Estimates, from a fitted model

As discussed, the ML-estimated shear modulus of BrFeO<sub>2</sub>P is 18.9 GPa.

As discussed, the ML-estimated shear modulus of Mg<sub>0.6</sub>Zn<sub>1.4</sub>Ge is 22.5 GPa.

As discussed, the ML-estimated shear modulus of Zn<sub>2</sub>Fe<sub>5</sub>Si (I4/mcm) is 61 GPa.